Rough figures, taken from calculations and perturbed at random.

When diffusion of ruthenium-site niobium via ruthenium vacancies in Ru is treated with approximate r2SCAN meta-GGA, the highest transition-state energy among solute hops is 0.92 eV.
The approximate HSE06 hybrid DFT highest transition-state energy among solute hops for diffusion of oxygen-site sulfur via oxygen vacancies in α-quartz GeO2 (charge state +2) is about 1.6 eV.
For diffusion of carbon-site bismuth via carbon vacancies in diamond-cubic C (charge state -1) (remark: r2SCAN's barrier changed by -0.99 eV from the smaller supercell to the larger, so it may not be converged in the cell's size), the approximate HSE06 hybrid DFT highest transition-state energy among solute hops is about 10.2 eV.
The approximate r2SCAN meta-GGA result for the highest transition-state energy among solute hops of diffusion of germanium-site nitrogen via germanium vacancies in Ge (charge state -2, unpaired electrons: 1) (remark: The search reached its limit of time before it had tried every likely hop, so a lower path is likelier than usual; r2SCAN's barrier changed by +0.30 eV from the smaller supercell to the larger, so it may not be converged in the cell's size; At the lowest form or the saddle a carrier is only weakly bound, and spreads over much of the supercell) is 1.95 eV.
For diffusion of oxygen-site nitrogen via oxygen vacancies in garnet Y3Al5O12 (charge state -1) (remark: At the highest saddle the closed shell isn't the lowest electronic state), approximate r2SCAN meta-GGA gives the highest transition-state energy among solute hops as 2.4 eV.
We report the approximate r2SCAN meta-GGA highest transition-state energy among solute hops for diffusion of nickel-site palladium via nickel vacancies in fluorite-type NiSi2 (remark: In r2SCAN the search met a form with two or more host atoms on other elements' sites, 2.0 eV under the path's top) as about 3.2 eV.
The entry for diffusion of titanium-site indium via titanium vacancies in rutile TiO2 (charge state -5) (remark: The guest and the vacancy have formal charges of one sign, so they may repel, and be kept together only by the definition) records the approximate HSE06 hybrid DFT highest transition-state energy among solute hops as about 1.83 eV.
Here the highest transition-state energy among solute hops for Y migration by the vacancy mechanism in Sc2O3 (Ia-3, bixbyite, on Sc's site, paired with a vacancy of Sc, charge -3) is given by approximate r2SCAN meta-GGA as about 2.43 eV.
Based on approximate r2SCAN meta-GGA, the highest transition-state energy among solute hops for Mo migration by the vacancy mechanism in NiSi (Pnma, orthorhombic, on Ni's site, paired with a vacancy of Ni) is estimated at 1.0 eV.
The approximate r2SCAN meta-GGA functional places the highest transition-state energy among solute hops for diffusion of nitrogen-site fluorine via nitrogen vacancies in WC-type TaN at 1.76 eV.
